Estimates, from a fitted model

Columns: ML-estimated thermal conductivity k [W/(m K)]; ML-estimated average volume per atom [Å^3]; ML-estimated Debye characteristic temperature [K]; ML-estimated incompressibility [GPa]
Co5AsB2, 12, 9.76, 431, 196
Hg₆Ge₂O₇, 1.4, 17.14, 187, 58
GeS₀.₂₁Se₀.₇₉, 1.4, 22.3, 228, 37.4
BiCSO, 2.0, 19.05, 183, 34.7
Ni₃Ag₂S₄, 5.8, 15.97, 258, 86
Co₅Nd₃S₁₂, 2.3, 18.08, 355, 87
KBr₀.₉₅I₀.₀₅, 2.6, 36.6, 165, 14.9
MnAsS₃, 2.8, 21.2, 251, 32.0
DySe, 21, 23.2, 217, 84
WSnCo, 7.7, 16.22, 331, 186
Fe₂CrLi₂S₇, 2.4, 18.76, 317, 43.3
K₈SiO₆, 1.3, 19.01, 307, 38.2
Ni₅Sb₄, 23, 16.44, 309, 122
Ag₃SbSe₄ [No. 121], 0.48, 26.2, 158, 41.7
C2O6S, 3.5, 13.41, 238, 10.7
BeAl₁.₉₅Cr₀.₀₅O₄, 24, 8.25, 1026, 238
Cd0.41Mn0.59Te, 1.7, 31.0, 165, 36.8
BiKTe₂, 0.78, 36.3, 166, 28.4
CdSiN2, 14, 11.79, 556, 185
Y₃CaSbN₃, 6.2, 18.79, 377, 99
Zn₂MgSb₂, 2.0, 24.0, 229, 48.4
Li₀.₂₁Ni₀.₇₉O, 14, 8.87, 577, 169
Cu₀.₄₃₂Ag₀.₀₁₈Tl₀.₅GaTe₂, 1.0, 29.2, 183, 33.3
Al₂BaGeS₆ [No. 146], 1.0, 23.3, 291, 38.6
La₂SI₂O₁₁, 1.2, 15.23, 279, 57
Tl0.144Rb0.036TiSe2 [P-3m1], 1.0, 23.4, 205, 38.5
Hg₂CaSb₂, 1.1, 27.8, 158, 45.1
P₀.₉₉Sn₀.₀₁, 14, 20.7, 313, 24.1
RhSrSb₂, 10, 25.3, 229, 70
SnBeP₂, 19, 19.68, 441, 80
GaTl₃I₆, 0.28, 40.0, 100, 13.9
AuCdBi, 23, 23.8, 138, 70